A fitted model's guesses for materials that may not exist (not first-principles results)

When Si and Ti on each other's sites in Zr4Ti6Si3Ge2N20 (space group I4/mmm) (charge: 0) is calculated with ML-r2SCAN, the energy to exchange two nearby atoms is 0.34 eV.